Au5Zn (space group P4/mmm)
functional: ML-DFT-r2SCAN
second-order elastic constant C33: 158 GPa

Ag5InAl4 (space group No. 123)
functional: ML-DFT-r2SCAN
second-order elastic constant C33: 119 GPa